Estimates from a network trained on simulations for real and hypothetical materials (not first-principles results)

Compound & Symmetry & Case & Functional & Remark & Result \\
\hline
C5H4NO3PSn & P21/c & (100) surface & an ML model of the study of adsorption in HSE06+D4 (starting from r2SCAN's structures) & - & HSE06+D4 adsorption energy of fluorine 0.88 eV \\
TaGe$_3$Zn$_2$ & No. 123 & - & ML-DFT (r2SCAN) & - & Drude plasma energy ħΩ_p 5.64 eV \\
β-Al1.5In0.5O3/β-Al0.75In0.25GaO3 on β-Ga2O3(−201) & - & - & an ML model of a dielectric-dependent hybrid + spin-orbit coupling & this method failed a lab check & conduction band offset ΔE$_c$ (positive if lower in β-Al$_{1.5}$In$_{0.5}$O$_3$) -0.49 eV \\
Ba$_2$HgTeO$_6$ & No. 148 & - & ML-DFT (r2SCAN) & - & ε$_{inf}$ 4.95 \\
actinium gallium nitride (AcGaN) & No. 129 & - & ML-r2SCAN+rVV10 & - & modulus of elasticity in shear 41.6 GPa \\
amorphous Si77Al12Y11 oxide & - & - & ML-hybrid DFT (HSE06) & a learned potential made the glass & estimated E$_g$ including tail states 5.98 eV \\
Zr-Pa-Mn compound ZrPaMn & No. 8 & - & ML-r2SCAN+rVV10 & - & estimated bandgap energy 0.00 eV \\
bixbyite-structured Y$_2$O$_3$(110)–Ti(0001) interface & - & - & ML-r2SCAN+rVV10 with HSE06 band edges & - & Schottky barrier to the conduction band 1.18 eV \\
lanthanum aluminum carbide (LaAl$_3$C$_3$) & No. 194 & (10$\bar{1}$0) slab & ML-DFT (r2SCAN) & - & IP 3.52 eV \\
crystalline Ru3Pt on amorphous HfO2 with 4.5 O/nm² between them & - & - & ML-DFT (r2SCAN) & a learned potential made the glass; this method failed a lab check & effective metal work function 5.37 eV \\
Fm$\bar{3}$m NaBr(110)/I$\bar{4}$2m Cu$_2$HgSiTe$_4$(110) heterojunction, coincidence cell 2 & - & - & ML-r2SCAN+rVV10 with HSE06 band edges & - & valence band offset ΔE$_v$ (positive if lower in Cu$_2$HgSiTe$_4$) -2.55 eV \\
MoO(PO$_4$) & No. 36 & (110) slab, from the bulk band edges & ML-DFT (r2SCAN) & - & IP 7.69 eV \\
potassium samarium tungsten oxide (KSmW$_2$O$_8$) & No. 15 & - & ML-DFT (r2SCAN) & - & B$_0$ 100 GPa \\
a-Tm$_{0.8}$Ti$_{0.2}$O$_{1.6}$/4H-SiC & - & - & ML-r2SCAN with hybrid band edges & a learned potential made the glass; this method failed a lab check; 4f levels left out & conduction band offset (CBO, barrier for electrons) 0.13 eV \\
silicon disulfide (SiS$_2$) & No. 122 & N atom occupying a S lattice site & ML-hybrid DFT (HSE06) & further charges may be stable & E(0/-) - E$_{VBM}$ 1.02 eV \\
InP/In$_{0.4375}$Al$_{0.4375}$Ga$_{0.125}$As$_{0.1875}$P$_{0.8125}$ heterojunction on a (110) InP substrate & - & - & ML-HSE06 + spin-orbit coupling & this method failed a lab check & valence band offset ΔE$_v$ (positive if lower in In$_{0.4375}$Al$_{0.4375}$Ga$_{0.125}$As$_{0.1875}$P$_{0.8125}$) -0.03 eV \\
Y-Mg-Ga compound YMgGa$_4$ & No. 187 & (0001) slab & ML-r2SCAN+rVV10 & - & vacuum work function 3.59 eV \\
amorphous Ta$_{0.97}$Zr$_{0.03}$O$_{2.48}$ & - & - & ML-r2SCAN with HSE06's shift & a learned potential made the glass; this method failed a lab check & estimated optical band gap (Tauc) 4.66 eV \\
CuCrTiO4 & Pc & - & ML-DFT (r2SCAN) & - & estimated bandgap energy 0.89 eV \\
V-Pt compound VPt$_2$ & No. 139 & (001) slab & ML-RPBE & - & DFT-RPBE adsorption energy E$_{ads}$ of N 0.97 eV \\
Ti$_{10}$Zn$_2$B$_6$Mo$_4$N$_3$O$_4$ & No. 2 & - & ML-DFT (PBEsol) & - & B$_0$ 238 GPa \\
amorphous Te$_{0.52}$Se$_{0.4}$As$_{0.08}$ & - & - & ML-r2SCAN+rVV10 & a learned potential made the glass & density 5.19 g/cm3 \\
ζ-Fe2N-structured Mo$_2$C(101)–Ni(111) interface & - & - & ML-r2SCAN+rVV10 & this method failed a lab check & work of separation 4.09 J m⁻² \\
Sr-Fe-Tc-Ir compound Sr$_2$Fe$_8$TcIr$_3$ & No. 35 & - & ML-DFT (r2SCAN) & - & ΔH$_f$ -0.01 eV/atom \\